# ML estimates for real and hypothetical materials (not calculations)

Formula, Method, Remark, W_sep [J/m2]
bilayer SiAs, ML-r²SCAN+rVV10, this method failed a lab check, 0.257